These calculated values have been blurred a little, so none is exact.

With the approximate r²SCAN+rVV10 with HSE06 band edges functional, the valence-band edge of MgF2 above that of AlF3 for AlF3(01-12) [R-3c] covered by MgF2(100) [P4_2/mnm] works out to 0.29 eV.
Note on v_Mo-mediated Zr_Mo diffusion in Mo (molybdenum): energy required to form a vacancy with approximate r²SCAN is 3.3 eV.
The complex binding energy (E_F = E_v + E_g/2, energy cost of separating the pair) that approximate HSE assigns to a complex of Sn incorporated on the In sublattice and a missing P atom (Sn_In–v_P) in InP (indium(III) phosphide) is about -0.03 eV.
The value we adopt for the approximate r²SCAN+rVV10 unrelaxed work of adhesion of InSe monolayer/Nb(100) (remark: the sheet didn't stay whole) is 4.8 J m⁻².
Going by approximate r²SCAN+rVV10 with HSE06 band edges, the valence-band edge of HfNCl above that of LaOI for LaOI on HfNCl (remark: this method failed a lab check: barrier for holes) should be about -0.52 eV.
For a system consisting of C on O's site next to Zn on Ga's site in beta-Ga2O3 (C2/m), the approximate HSE metastable (4+/3+) thermodynamic transition level below the conduction band edge is about 3.06 eV.
Our approximate r²SCAN estimate of the migration energy barrier along the [1 0 1] direction for Ta_i diffusion in monoclinic zirconium oxide (P2_1/c, doubly positive, unpaired electrons: 1) is about 2.5 eV.
